# Neural-network predictions (not calculations)

| Formula | Symmetry | Functional | Result |
|---|---|---|---|
| Ag$_2$ZnO$_4$C$_4$N$_4$ | C2/c | ML-r2SCAN | effective mass (holes) 7 mₑ |
| C$_6$H$_{14}$Cl$_2$CuN$_6$O$_4$ | P2$_1$/c | ML-r2SCAN+rVV10 | effective mass (holes) 14 mₑ |
| aluminum titanium bromide (Al$_2$TiBr$_8$) | C2/c | ML-r2SCAN+U+rVV10 | effective mass (holes) 24 mₑ |
| C$_5$H$_9$GdN$_2$O$_8$ | Pmmm | ML-r2SCAN+rVV10 | effective mass (holes) 6 mₑ |
| Hf$_3$Mn$_5$CaSr$_7$O$_{24}$ | Cm | ML-r2SCAN+U | effective mass (holes) 2.3 mₑ |
| K3LiPtO4 | C2/c | ML-r2SCAN | effective mass (holes) 12 mₑ |
| Sr$_2$GeO$_3$ | Pbcn | ML-r2SCAN | effective mass (holes) 1.6 mₑ |
| rubidium sodium magnesium antimonide (RbNaMg$_2$Sb$_2$) | P4mm | ML-r2SCAN+rVV10 | effective mass (holes) 0.6 mₑ |
| InNb3O9 | P21 | ML-r2SCAN | effective mass (holes) 6 mₑ |
| thallium magnesium iodide (TlMgI$_3$) | Cmcm | ML-r2SCAN+rVV10 | effective mass (holes) 1.0 mₑ |
| Lu3B5O12 | P4/mmm | ML-r2SCAN | effective mass (holes) 4 mₑ |
| zinc antimonide (ZnSb$_2$) | P2$_1$/c | ML-HSE06 with spin-orbit coupling where it matters, averaged at 300 K, over all directions | average hole effective mass (HSE06) 0.24 mₑ |
| barium copper telluride (Ba$_5$Cu$_2$Te$_6$) | Pbam | ML-r2SCAN+rVV10 | effective mass (holes) 0.8 mₑ |
| C$_6$H$_{14}$O$_6$ | P2$_1$ | ML-r2SCAN | effective mass (holes) 9 mₑ |
| BaH$_{14}$C$_{16}$O$_8$ | P$\bar{1}$ | ML-r2SCAN | effective mass (holes) 11 mₑ |
| magnesium zinc tin sulfide (Mg$_{14}$Zn$_3$SnS$_{18}$) | I$\bar{4}$ | ML-r2SCAN | effective mass (holes) 2.8 mₑ |
| Ba$_3$Si$_2$PdSeS$_5$ | Pc | ML-r2SCAN | effective mass (holes) 1.9 mₑ |
| SrAs$_2$F$_{12}$ | I$\bar{4}$2d | ML-r2SCAN | effective mass (holes) 24 mₑ |
| CaKB$_5$O$_9$ | P2$_1$/c | ML-r2SCAN | effective mass (holes) 14 mₑ |
| HgXe$_7$I$_8$F$_{56}$ | C2/m | ML-r2SCAN+rVV10 | effective mass (holes) 12 mₑ |
| SnSi$_2$P$_4$ | P$\bar{4}$2m | ML-r2SCAN+rVV10 | effective mass (holes) 0.4 mₑ |
| Cu$_6$ScLa$_3$GeS$_{10}$ | Cm | ML-r2SCAN | effective mass (holes) 1.2 mₑ |
| lithium zinc titanium oxide (Li$_2$ZnTiO$_4$) | Pmn2$_1$ | ML-r2SCAN | effective mass (holes) 4 mₑ |
| Cs2GaBTe5 | P-1 | ML-r2SCAN+rVV10 | effective mass (holes) 1.6 mₑ |